# A fitted model's guesses

Compound & Symmetry & System & Theory & Remark & Result \\
\hline
TlIn$_2$BiPbBr$_6$Cl$_6$ & P-31c & - & ML-r2SCAN+rVV10 & - & predicted band gap 2.88 eV \\
Ba$_3$Nb$_6$O$_{11}$ & P-3m1 & neutral vacant O site, O-rich & ML-HSE06 hybrid DFT & - & E$_f$ 5.51 eV \\
Ir (111) on a FeSi-type CoSi (110) substrate & - & - & ML-r2SCAN+rVV10 & this method failed a lab check & ideal work of separation 4.12 J/m^2 \\
Ca$_4$S$_3$ & R-3m & (0001) surface & an ML model of the study of adsorption in HSE06 (starting from r2SCAN's structures) & - & HSE06 adsorption energy of O -2.53 eV \\
Tm$_2$O$_3$ & P31c & - & ML-r2SCAN, without spin-orbit coupling, over all directions & - & electron effective mass m* 0.60 m₀ \\
La$_2$Pt$_3$PdIn$_2$ & P3m1 & - & ML-r2SCAN meta-GGA & - & plasma frequency ω$_p$ 4.54 eV \\
Y$_4$CaTe$_3$ & Pm-3m & - & ML-r2SCAN+rVV10 & - & predicted band gap 0.00 eV \\
AlP$_{0.5}$Sb$_{0.5}$/GaAs heterostructure, strained to In$_{0.875}$Al$_{0.125}$As (001) & - & - & ML-HSE06 with spin–orbit coupling & this method failed a lab check & VBM of AlP$_{0.5}$Sb$_{0.5}$ relative to GaAs -0.33 eV \\
NdInO$_3$ perovskite & - & at 300 K & ML-r2SCAN meta-GGA & - & isotopically pure lattice thermal conductivity 3.6 W/(m·K) \\
Sr$_3$SiTeAu$_6$S$_7$ & I4mm & - & ML-GW (G0W0@r2SCAN) & - & predicted band gap 1.98 eV \\
SiGe & F-43m & single Ge ↔ Si site swap, charge: 0 & ML-r2SCAN meta-GGA & - & energy cost of swapping two nearby atoms -0.02 eV \\
Cr$_4$Ga$_5$ & I4/mmm & (110) surface & ML-r2SCAN meta-GGA & - & vacuum work function 4.49 eV \\